MnRu2Te (Fm-3m) by ML-r2SCAN → absorption of a small sphere in water (400 to 700 nm) 8.35 μm²/μm³
Ca2N3In2B4 (#69) by ML-r2SCAN → absorption of a small sphere in water (400 to 700 nm) 23.5 μm²/μm³
AlLa2 (#62) by ML-r2SCAN → absorption of a small sphere in water (400 to 700 nm) 14.5 μm²/μm³
Rh3DyB2 (#191) by ML-r2SCAN → absorption of a small sphere in water (400 to 700 nm) 18.1 μm²/μm³
CuZn4Sr2Ge3 (#115) by ML-r2SCAN → absorption of a small sphere in water (400 to 700 nm) 12.1 μm²/μm³
Ni2CoCr (#119) by ML-r2SCAN → absorption of a small sphere in water (400 to 700 nm) 9.5 μm²/μm³
Au3ZnY2 (#99) by ML-r2SCAN → absorption of a small sphere in water (400 to 700 nm) 18.1 μm²/μm³
GaScBa4 (#123) by ML-r2SCAN+rVV10 → absorption of a small sphere in water (400 to 700 nm) 31.4 μm²/μm³
Bi4InBa (#216) by ML-r2SCAN+rVV10 → absorption of a small sphere in water (400 to 700 nm) 15.3 μm²/μm³
Ga2InCu4Mg (#123) by ML-r2SCAN → absorption of a small sphere in water (400 to 700 nm) 9.7 μm²/μm³
Mn2Ru2SrC (#123) by ML-r2SCAN → absorption of a small sphere in water (400 to 700 nm) 14.0 μm²/μm³
Ga2InRh8 (#12) by ML-r2SCAN → absorption of a small sphere in water (400 to 700 nm) 11.5 μm²/μm³
Y2AsSe (R-3m) by ML-r2SCAN → absorption of a small sphere in water (400 to 700 nm) 8.45 μm²/μm³
Y3AuGa12 (I4122) by ML-r2SCAN → absorption of a small sphere in water (400 to 700 nm) 9.1 μm²/μm³
Ag4Mg3 (P6/mmm) by ML-r2SCAN → absorption of a small sphere in water (400 to 700 nm) 16.9 μm²/μm³
Ag6Cu5Sc3Hf3 (#6) by ML-r2SCAN → absorption of a small sphere in water (400 to 700 nm) 20.3 μm²/μm³
GePd2 (P6/mmm) by ML-r2SCAN → absorption of a small sphere in water (400 to 700 nm) 16.3 μm²/μm³
Hf15Zr10Zn3Cd2Sb15 (C2) by ML-r2SCAN → absorption of a small sphere in water (400 to 700 nm) 14.1 μm²/μm³
Rh8PdIr7 (#156) by ML-r2SCAN → absorption of a small sphere in water (400 to 700 nm) 6.63 μm²/μm³
Pd5CdO (#123) by ML-r2SCAN → absorption of a small sphere in water (400 to 700 nm) 17.9 μm²/μm³
Ga2Ag3Zr (#12) by ML-r2SCAN → absorption of a small sphere in water (400 to 700 nm) 15.4 μm²/μm³
Pa3UYS8 (#38) by ML-r2SCAN → absorption of a small sphere in water (400 to 700 nm) 7.63 μm²/μm³
SnFe4Al9Sc5Hf3 (#12) by ML-r2SCAN → absorption of a small sphere in water (400 to 700 nm) 14.2 μm²/μm³
Ba2PdCuSn4 (Amm2) by ML-r2SCAN → absorption of a small sphere in water (400 to 700 nm) 18.4 μm²/μm³
Bi3Ni4 (#139) by ML-r2SCAN → absorption of a small sphere in water (400 to 700 nm) 15.6 μm²/μm³
Ba2MgAg3 (P-3m1) by ML-r2SCAN → absorption of a small sphere in water (400 to 700 nm) 36.0 μm²/μm³
Ca12RhLa4 (#229) by ML-r2SCAN → absorption of a small sphere in water (400 to 700 nm) 43.8 μm²/μm³
GaPd8Nb2 (#71) by ML-r2SCAN → absorption of a small sphere in water (400 to 700 nm) 9.1 μm²/μm³
Sr4NiRh (P21/m) by ML-r2SCAN → absorption of a small sphere in water (400 to 700 nm) 27.0 μm²/μm³
ZrZnS2 (#62) by ML-r2SCAN → absorption of a small sphere in water (400 to 700 nm) 15.1 μm²/μm³
Hf3V8Sn (Amm2) by ML-r2SCAN → absorption of a small sphere in water (400 to 700 nm) 12.0 μm²/μm³
Nb4AuAg (Cmmm) by ML-r2SCAN → absorption of a small sphere in water (400 to 700 nm) 12.3 μm²/μm³